Output of a DFT surrogate (not first-principles results):

Calculations on Sm2O2(CN2) [P-3m1, no. 164] (evaluated at temperature T = 300 K) with ML-r²SCAN yield a wavenumber below which vibrational modes carry 50% of the heat current of 71.7 1/cm.

Calculations on Sr5In4Te4S7 [Imm2, no. 44] (evaluated at temperature T = 300 K) with ML-r2SCAN+rVV10 yield a wavenumber below which vibrational modes carry 50% of the heat current of 36.6 1/cm.

Calculations on Na14Te2S3O6 [P-6m2, no. 187] (evaluated at temperature T = 300 K) with ML-r2SCAN+U yield a wavenumber below which vibrational modes carry 50% of the heat current of 52.1 1/cm.

Calculations on BaCaZnS3 [Pnma, no. 62] (evaluated at temperature T = 300 K) with ML-r2SCAN+rVV10 yield a wavenumber below which vibrational modes carry 50% of the heat current of 45.7 1/cm.

With ML-r²SCAN, we obtain for AlF3 [R-3c] (at 300 K) a wavenumber below which vibrational modes carry 50% of the heat current of 155 1/cm.

Calculations on La2In2Mo2Se2O15 [P-3m1] (at 300 K) with ML-r2SCAN+rVV10 yield a wavenumber below which vibrational modes carry 50% of the heat current of 49.3 1/cm.

Calculations on KCr(SeO4)2 [C2/m, no. 12] (evaluated at temperature T = 300 K) with ML-r2SCAN+U yield a wavenumber below which vibrational modes carry 50% of the heat current of 87.1 1/cm.

Calculations on MgTm2TeSe3 [P1, no. 1] (evaluated at temperature T = 300 K) with ML-r2SCAN+rVV10 yield a wavenumber below which vibrational modes carry 50% of the heat current of 32.1 1/cm.

With ML-r2SCAN+U, we obtain for AlCr(BO3)2 [R-3, no. 148] (evaluated at temperature T = 300 K) a wavenumber below which vibrational modes carry 50% of the heat current of 152 1/cm.

With ML-r2SCAN+rVV10, we obtain for KDyHgTe3 [Cmcm, no. 63] (evaluated at temperature T = 300 K) a wavenumber below which vibrational modes carry 50% of the heat current of 24.6 1/cm.

Calculations on HfV6GeBi2Te12 [P-1, no. 2] (evaluated at temperature T = 300 K) with ML-r2SCAN+rVV10 yield a wavenumber below which vibrational modes carry 50% of the heat current of 28.8 1/cm.

Calculations on Li3Y(LuO3)2 [P2_1/c, no. 14] (evaluated at temperature T = 300 K) with ML-r²SCAN yield a wavenumber below which vibrational modes carry 50% of the heat current of 48.8 1/cm.

Calculations on Eu2(CN2)Br2 [C2/m, no. 12] (evaluated at temperature T = 300 K) with ML-r²SCAN yield a wavenumber below which vibrational modes carry 50% of the heat current of 42.5 1/cm.

With ML-r2SCAN+U, we obtain for SiNbO4 [I4_1md, no. 109] (evaluated at temperature T = 300 K) a wavenumber below which vibrational modes carry 50% of the heat current of 101 1/cm.

With ML-r²SCAN, we obtain for Sr2Zn3S4Cl2 [I4/mmm] (at 300 K) a wavenumber below which vibrational modes carry 50% of the heat current of 45.2 1/cm.

With ML-r2SCAN+rVV10, we obtain for Bi2SiS5 [P-1, no. 2] (evaluated at temperature T = 300 K) a wavenumber below which vibrational modes carry 50% of the heat current of 24.7 1/cm.

Calculations on OsP [P213] (at 300 K) with ML-r²SCAN yield a wavenumber below which vibrational modes carry 50% of the heat current of 71.0 1/cm.

With ML-r2SCAN+rVV10, we obtain for InPS3 [Pnma, no. 62] (evaluated at temperature T = 300 K) a wavenumber below which vibrational modes carry 50% of the heat current of 38.9 1/cm.

Calculations on Y2SiO4(CN2) [P-1, no. 2] (evaluated at temperature T = 300 K) with ML-r²SCAN yield a wavenumber below which vibrational modes carry 50% of the heat current of 69.7 1/cm.

Calculations on RbLa2NbO6 [C2/m] (at 300 K) with ML-r²SCAN yield a wavenumber below which vibrational modes carry 50% of the heat current of 50.2 1/cm.

With ML-r²SCAN, we obtain for Cs3Cu5O4 [C2/m] (at 300 K) a wavenumber below which vibrational modes carry 50% of the heat current of 26.5 1/cm.

Calculations on BaPb2Co3Ge3O12 [P6_3, no. 173] (evaluated at temperature T = 300 K) with ML-r²SCAN yield a wavenumber below which vibrational modes carry 50% of the heat current of 32.7 1/cm.

With ML-r²SCAN, we obtain for Rb4Hf5O12 [P-3m1, no. 164] (evaluated at temperature T = 300 K) a wavenumber below which vibrational modes carry 50% of the heat current of 57.4 1/cm.

With ML-r2SCAN+rVV10, we obtain for RbAuSe [Cmcm, no. 63] (evaluated at temperature T = 300 K) a wavenumber below which vibrational modes carry 50% of the heat current of 29.0 1/cm.

Calculations on SnF4 (tin(IV) fluoride) [P4_2/m, no. 84] (evaluated at temperature T = 300 K) with ML-r²SCAN yield a wavenumber below which vibrational modes carry 50% of the heat current of 59.4 1/cm.

With ML-r²SCAN, we obtain for Ca4Ga6O12S [I-43m, no. 217] (evaluated at temperature T = 300 K) a wavenumber below which vibrational modes carry 50% of the heat current of 46.8 1/cm.

With ML-r²SCAN, we obtain for Na2BTeO4F3 [P-1, no. 2] (evaluated at temperature T = 300 K) a wavenumber below which vibrational modes carry 50% of the heat current of 46.1 1/cm.

With ML-r2SCAN+rVV10, we obtain for ZnFeS2 [P-4m2, no. 115] (evaluated at temperature T = 300 K) a wavenumber below which vibrational modes carry 50% of the heat current of 49.6 1/cm.

Calculations on YbTeO4Cl [P-1, no. 2] (evaluated at temperature T = 300 K) with ML-r²SCAN yield a wavenumber below which vibrational modes carry 50% of the heat current of 39.9 1/cm.

With ML-r2SCAN+rVV10, we obtain for AgLiSb2Se4 [P-4m2, no. 115] (evaluated at temperature T = 300 K) a wavenumber below which vibrational modes carry 50% of the heat current of 31.3 1/cm.

With ML-r²SCAN, we obtain for K2ZnS2 [Ibam, no. 72] (evaluated at temperature T = 300 K) a wavenumber below which vibrational modes carry 50% of the heat current of 42.2 1/cm.

Calculations on Mn3CoF8 [Pa-3, no. 205] (evaluated at temperature T = 300 K) with ML-r2SCAN+U yield a wavenumber below which vibrational modes carry 50% of the heat current of 60.2 1/cm.